Crystal, Method, Remark, Predicted Tauc gap [eV]
amorphous Sc53Ta30B17 oxide, ML-r²SCAN with HSE06's shift, a learned potential made the glass; this method failed a lab check, 5.05